Machine-learning estimates, not calculations

BeS(100) covered by Re(0001); ML-estimated r2SCAN+rVV10 (remark: this method failed a lab check: work of separation); work of separation (WoS): 2 J/m²
Ca2SnO4(010) covered by Tl2PtCl6(111); ML-estimated r2SCAN+rVV10; work of separation (WoS): 0.9 J/m²
Pnma SrHfO3(101) on F-43m BeTe(100); ML-estimated r2SCAN+rVV10; work of separation (WoS): 1.9 J/m²
P42/mnm RuO2(110) on P-4m2 InGaP2(001) [zincblende (100)]; ML-estimated r2SCAN+rVV10 (remark: this method failed a lab check: work of separation); work of separation (WoS): 1.4 J/m²
P63/mmc Cr2AlC(10-10) on Pm-3m NiAl(110); ML-estimated r2SCAN+rVV10; work of separation (WoS): 2.4 J/m²
BeSe(111)A covered by Tl(10-11); ML-estimated r2SCAN+rVV10 (remark: this method failed a lab check: work of separation); work of separation (WoS): 0.5 J/m²
MnPt(110) covered by Sm(0001); ML-estimated r2SCAN+rVV10; work of separation (WoS): 3.1 J/m²
P4/mmm TiAl(101) on Fm-3m Ca(110); ML-estimated r2SCAN+rVV10; work of separation (WoS): 1.6 J/m²
MgBr2(0001) covered by LaNbO4(110); ML-estimated r2SCAN+rVV10; work of separation (WoS): 0.3 J/m²
Ca2V2O7(100) covered by Si2N2O(110); ML-estimated r2SCAN+rVV10; work of separation (WoS): 2 J/m²
SiC2N4(111) covered by Er(0001); ML-estimated r2SCAN+rVV10 (remark: this method failed a lab check: work of separation); work of separation (WoS): 2.3 J/m²
InBr(010) covered by CaPtO3(011); ML-estimated r2SCAN+rVV10; work of separation (WoS): 1.3 J/m²
Y(0001)/LaScO3(100); ML-estimated r2SCAN+rVV10 (remark: this method failed a lab check: a work of adhesion's change between two substrates); interfacial cleavage energy: 2 J/m²
Fd-3m Fe3O4(110) on Pm-3m LaSn3(110); ML-estimated r2SCAN+rVV10; work of separation (WoS): 1.4 J/m²
bcc W(110) covered by MoC(10-11); ML-estimated r2SCAN+rVV10; work of separation (WoS): 4.9 J/m²
Ir(111)/Zr-terminated ZrB2(0001); ML-estimated r2SCAN+rVV10 (remark: this method has passed no lab check, and failed one on pairs that react); interfacial cleavage energy: 5.9 J/m²